Estimates for ideal, clean interfaces

compound & method & remark & result \\
\hline
Re(0001) on Sb2O3(100) (valentinite structure) & ML-r2SCAN+rVV10 & this method failed a lab check: a work of adhesion's change between two substrates & interfacial cleavage energy 0.7 J m-2 \\
orthorhombic PdSi(101) on an orthorhombic BaPdS$_{2}$(010) substrate & ML-r2SCAN+rVV10 & this method failed a lab check: work of separation & work of separation (WoS) 0.9 J m-2 \\
P63/m LaBr3(11-20) on P4/nmm BaHI(001) & ML-r2SCAN+rVV10 & - & work of separation (WoS) 0.3 J m-2 \\
TiSi$_{2}$(010) [Fddd] on a monoclinic Pt$_{3}$Si(11$\bar{1}$) substrate & ML-r2SCAN+rVV10 & - & work of separation (WoS) 3.8 J m-2 \\
pyroxene-type BiGaO$_{3}$(001) on a hexagonal AlN(10$\bar{1}$0) substrate & ML-r2SCAN+rVV10 & - & work of separation (WoS) 1.9 J m-2 \\
orthorhombic Ir$_{2}$Si(100) on an orthorhombic MoO$_{3}$(100) substrate & ML-r2SCAN+rVV10 & this method failed a lab check: work of separation & work of separation (WoS) 1.5 J m-2 \\
P63/mmc Be(10-11) on R-3 CaSnO3(10-14) & ML-r2SCAN+rVV10 & this method failed a lab check: work of separation & work of separation (WoS) 2 J m-2 \\
F-43m BeTe(110) on I-42m Cu2ZnGeSe4(101) & ML-r2SCAN+rVV10 & - & work of separation (WoS) 0.5 J m-2 \\
hexagonal Cd(0001) on a rhombohedral Ca$_{2}$AsI(10$\bar{1}$1) substrate & ML-r2SCAN+rVV10 & this method failed a lab check: work of separation & work of separation (WoS) 0.5 J m-2 \\
hexagonal WC(10$\bar{1}$1) on a cubic Rb$_{2}$Se(111) substrate & ML-r2SCAN+rVV10 & this method failed a lab check: work of separation & work of separation (WoS) 0.5 J m-2 \\
P21/m MoTe2(001) on Pm-3m TbZn(100) & ML-r2SCAN+rVV10 & - & work of separation (WoS) 1.9 J m-2 \\
TiSi$_{2}$(021) [Cmcm] on a body-centered tetragonal In(001) substrate & ML-r2SCAN+rVV10 & - & work of separation (WoS) 1.4 J m-2 \\
hexagonal Cd(10$\bar{1}$1) on an orthorhombic Ir$_{3}$Si$_{4}$(100) substrate & ML-r2SCAN+rVV10 & - & work of separation (WoS) 2.1 J m-2 \\
tetragonal TaO$_{2}$(110) on a WC-type MoP(10$\bar{1}$1) substrate & ML-r2SCAN+rVV10 & - & work of separation (WoS) 1.8 J m-2 \\
tetragonal Zr$_{3}$Te(100) on a fluorite-type HgF$_{2}$(100) substrate & ML-r2SCAN+rVV10 & this method failed a lab check: work of separation & work of separation (WoS) 4.9 J m-2 \\
rutile IrO$_{2}$(100) on a tetragonal Cu$_{2}$HgSiTe$_{4}$(001) substrate & ML-r2SCAN+rVV10 & this method failed a lab check: work of separation & work of separation (WoS) 1.4 J m-2 \\
tetragonal Ta$_{2}$B(101) on a tetragonal SnO$_{2}$(100) substrate & ML-r2SCAN+rVV10 & this method failed a lab check: work of separation & work of separation (WoS) 3.6 J m-2 \\
cubic ZnSe(110) on a wurtz-stannite AgCd$_{2}$GaS$_{4}$(100) substrate & ML-r2SCAN+rVV10 & - & work of separation (WoS) 0.4 J m-2 \\
P3121 BeF2(10-10) on I-42d CuInS2(103) & ML-r2SCAN+rVV10 & - & work of separation (WoS) 0.9 J m-2 \\
CoAl(110) on a C49-type TiSi$_{2}$(111) substrate & ML-r2SCAN+rVV10 & this method has passed no lab check, and failed one on pairs that react & interfacial cleavage energy 3.1 J m-2 \\
tetragonal TiSb$_{2}$(110) on a hexagonal Re(0001) substrate & ML-r2SCAN+rVV10 & - & work of separation (WoS) 3.3 J m-2 \\
tetragonal Ba$_{3}$TiS$_{5}$(001) on a cubic MgSe(100) substrate & ML-r2SCAN+rVV10 & - & work of separation (WoS) 0.5 J m-2 \\
orthorhombic GeSe(100) on a rhombohedral RbLuS$_{2}$(10$\bar{1}$4) substrate & ML-r2SCAN+rVV10 & - & work of separation (WoS) 0.5 J m-2 \\
cubic HfRu(100) on a tetragonal CdZnTe$_{2}$(001) [zincblende (100)] substrate & ML-r2SCAN+rVV10 & this method failed a lab check: work of separation & work of separation (WoS) 2.1 J m-2 \\